Estimates from a network trained on simulations for known or invented materials (not first-principles results)

According to ML-r²SCAN, BeCr4SiSe8S (Cm) has a predicted bandgap of 0.8 eV.
At the ML-r²SCAN+rVV10 with HSE06 band edges level, F-43m TiNiSn(100) on F-43m GaAs(100) shows a valence band lineup (TiNiSn measured from GaAs) of -0.1 eV.
According to ML-r²SCAN, the (711) surface of Ca3V4O12F2 (C2/c) has a specific surface energy of 0.5 J m-2.
According to ML-r²SCAN, Si0.58Zn0.23B0.19Ox glass (remark: a learned potential made the glass) has a static k value of 5.1.
According to ML-r²SCAN+rVV10, Li4PtAuSb2 (I-42d) has a K_0 of 70 GPa.
According to ML-HSE, barium lead oxide (Ba3PbO4) (C2/m) has an optical dielectric constant of 4.3.
According to ML-r²SCAN, melt-quenched amorphous (TiO2)0.564(Nb2O5)0.123(SnO2)0.209(Ga2O3)0.104 (remark: a learned potential made the glass) has a static k value of 21.
At the ML-r²SCAN level, the germanium–silicon anti-site defect pair in ordered MnGe0.5Si0.5 (Amm2) (charge: 0) shows a formation energy of a close antisite pair of 0.0 eV.
According to ML-r²SCAN+rVV10, ordered BaTe0.8S0.2 (Immm) has a m_h* of 0.7 mₑ.
According to ML-r²SCAN, actinium oxide (Ac4O7) (P-1) (at 300 K) has a lattice contribution to thermal conductivity in the isotopically pure limit of 2.3 W/m-K.
At the ML-r²SCAN+rVV10 level, melt-quenched amorphous Ta0.59W0.35Al0.06O0.713N1.268 (remark: a learned potential made the glass) shows a ρ of 8.9 g cm⁻³.
According to ML-HSE, the (001) surface of ScVO4 (I41/amd) (from the bulk band edges) has an ionization potential of 9.0 eV.